Read every value below as a machine-learned estimate of what the stated method would give, not as a calculation or measurement. Some random noise has been added.

ML-predicted r²SCAN predicts the interface segregation energy for silver at an interstitial site at the interface between Lu3Si5 and germanium (110) (remark: an idealized interface) to be -1.9 eV.
For the dopant segregation energy (best interface site relative to the semiconductor interior, negative if the interface is preferred) for boron at an interstitial site at the interface of silicon (111) with an overlayer of iridium oxide (remark: an idealized interface), the ML-predicted r²SCAN value is -2.81 eV.
When one tungsten atom in an interstitial position at the interface between La5Si3 (relaxed from COD 1531377) and silicon (001) (remark: an idealized interface) is treated with ML-predicted r²SCAN, the energy of segregation (dopant at the optimal interface site minus dopant in the semiconductor) is -1.8 eV.
Next is a substitutional indium atom at the buried interface of BaGe6-covered silicon (110) (remark: an idealized interface), where ML-predicted r²SCAN puts the interface segregation energy at about -1.6 eV.
At the ML-predicted r²SCAN level, the interfacial dopant segregation energy for the Ti_i defect at the interface between Zr2Cu (relaxed from COD 1524981) and silicon (001) (remark: an idealized interface) is -1.6 eV.
For selenium substituting for Si at the interface that silicon (110) forms with trivanadium silicide (A15) (remark: an idealized interface), we find the ML-predicted r²SCAN solute segregation energy (energy with the dopant at its preferred interface site less that with it in the semiconductor) to be -1.91 eV.
This section concerns indium on a host lattice site in the interfacial region of amorphous Sc0.9Si0.1O1.55/germanium (001) (remark: an idealized interface; a learned potential made the glass), whose segregation energy (final minus initial energy as the dopant leaves the semiconductor interior for the best interface site) in ML-predicted r²SCAN is -0.33 eV.
System: an interface between YIn3 (relaxed from COD 1539399) and silicon (001) containing interstitial molybdenum (remark: an idealized interface); functional: ML-predicted r²SCAN; bulk-to-interface segregation energy: about -2.4 eV.
As for indium on a host lattice site at the buried interface of amorphous La0.6Al0.4O1.5-covered germanium (001) (remark: an idealized interface; a learned potential made the glass), the bulk-to-interface segregation energy with ML-predicted r²SCAN comes out at -0.03 eV.
The interface segregation energy (lowest-energy interface site minus semiconductor bulk site) that ML-predicted r²SCAN assigns to the C_i defect at the silicon (111) face beneath a layer of Zr5Ge3 (Mn5Si3 type) (remark: an idealized interface) is -2.84 eV.
Result for one oxygen atom in an interstitial position at the interface of amorphous Ta0.7La0.3O2.2 on silicon (001) (remark: an idealized interface; a learned potential made the glass), ML-predicted r²SCAN level, segregation energy (dopant energy at the best interface site minus that inside the semiconductor): -0.57 eV.
